Machine-learning estimates, not calculations

A complex of a Fe atom occupying a Hf site and S on the O site in baddeleyite-type HfO2 was studied in surrogate HSE06 (remark: shallow levels aren't counted), where its +3/+2 thermodynamic level (from VBM) equals 1.7 eV.